Surrogate-model predictions

Formula & Symmetry & System & Theory & Remark & Result \\
\hline
beta-Si3N4 & P63/m & Cd_Si-Mg_Si pair & ML-HSE06 & - & binding energy of the neutral pair 1.14 eV \\
hexagonal La2O3 & P-3m1 & scandium on the lanthanum site beside a Sb_La substitution & ML-HSE06 & shallow levels aren't counted & E(+2/0) − E_VBM 2.97 eV \\
monoclinic ZrO2 & - & first-neighbour pair formed by Sb occupying one Zr site and one P atom in place of a host Zr atom & ML-HSE06 & - & fixed-charge binding energy for P_Zr(+2) + Sb_Zr(+1) → P_Zr–Sb_Zr(+3) 0.09 eV \\
SiC & P63mc & niobium migration by the interstitial mechanism, 4H, charge +2 & estimated r2SCAN & - & migration barrier 2.81 eV \\
sinoite (Si2N2O) & - & Ti_Si-Ni_i pair & surrogate HSE06 & - & binding energy (Fermi level at the conduction band's bottom) -0.3 eV \\
bulk 2H-MoS2 & - & nearest-neighbor pair of Se at a S site and Hf substituting for Mo & ML-estimated HSE06 & shallow levels aren't counted & 0/-1 thermodynamic level (from VBM) 0.19 eV \\
Y2O3 & - & interstitially diffusing B carrying total charge -1, bixbyite & surrogate r2SCAN & - & energy barrier for diffusion (excluding formation) 1.83 eV \\
α-quartz SiO2 & - & Ag on Si's site next to a vacancy of O & ML-estimated HSE06 & shallow levels aren't counted & location of ε(+1/-1) above the valence band edge 2.46 eV \\
theta-Al2O3 & - & substitutional Ca on the Al site immediately neighbouring Zn occupying one Al site & surrogate HSE06 & shallow levels aren't counted & (+2/+1) level measured from the valence band maximum 0.06 eV \\
SnO & P4/nmm & interstitial Pd diffusion, tetragonal, charge +1 & ML-estimated r2SCAN & - & migration energy 0.61 eV \\
bixbyite In2O3 & - & K on In's site next to Zr on In's site & estimated HSE06 & shallow levels aren't counted & transition level above valence band (+1/0) 0.59 eV \\
diamond-cubic carbon & Fd-3m & vanadium hopping between interstitial positions, triply positive & surrogate r²SCAN & - & migration barrier 2.31 eV \\